Estimates, from a fitted model

# ML-estimated fundamental gap [eV]; ML-estimated volume per atom [Å^3]; ML-estimated heat conductivity [W/mK]; ML-estimated bulk modulus [GPa]
Te₀.₅W₀.₅O₃, 3.06 12.2 9.2 87
Mg₂Sn₀.₃₆Si₀.₆₄, 0.59 23 3.99 49.8
CaTbGeCl, 0.97 26 2.69 47.5
As0.1Ge0.9, 0.67 22 7.8 65
C₁.₉₆Ag₀.₀₄O₃F₂, 3.42 12.3 3.44 11.6
MgGe₀.₅Si₀.₅N₂ (Pna2₁), 4.70 11.1 15.5 173
LaCl₂.₁₄F₀.₈₆, 7.15 23 1.80 45.8
Tl₄Nb₂Te₁₁, 0.57 33 0.73 22.4
CsFeI₃.₆₈F₀.₃₂, 1.94 41 0.56 11.7
Na₃B₃S₁₀, 3.19 20 1.88 20.1
MgHg₂Zn₀.₉Cd₀.₁Te₄, 1.01 32 0.75 40.2
Zn₀.₈₈Fe₀.₁₂S, 2.89 19.6 4.19 74
ScAl₀.₆B₀.₄O₃ (R3̄c), 6.25 9.8 9.0 189
Li₂In₀.₈Mo₀.₂GaS₄ (I4̄), 2.86 21 3.79 46.7
Al0.66In1.34Te5, 1.09 34 0.427 21.7
Bi₂H₀.₉₇Au₀.₀₃IO₂, 1.66 21 0.86 33.3